Estimates, from a fitted model

# ML-estimated Debye temperature θ_D [kelvin]
YIr₄Sb₁₂ | 250
Fe₂Co₃Ge₃O₁₂ | 550
LaSbS (P4/nmm) | 270
Pr₃.₇₅La₁.₂₅Al₂Sn | 200
Zr₅Ge₁.₄₅Ru₁.₅₅ | 310
LaCu₀.₉₃₁₂Ag₀.₀₃₈₈Sb₂ | 230
CrSCl | 300
LuNiCu4 | 310